Machine-learning estimates, not calculations

At the ML-predicted r2SCAN+rVV10 level, Cmcm TiSi2(010) on R-3m PdCoO2(0001) shows a work of separation of 5.2 J/m².
According to ML-predicted r2SCAN+rVV10, the corundum-type Ga2O3(11−20)–Cu(001) interface (remark: this method failed a lab check: a work of adhesion's change between two substrates) has a work of separation of 1.5 J/m².